# Learned estimates of DFT results for real and hypothetical materials (not calculations)

We ran ML-r2SCAN on Fe₂MnHo (Pmm2) and found that its ΔE_f is 0.03 eV per atom.
When Ca₃Mg₆Ge₂PdO₁₅ (P3̄m1) is calculated with ML-r2SCAN, the ΔE_f is -2.56 eV per atom.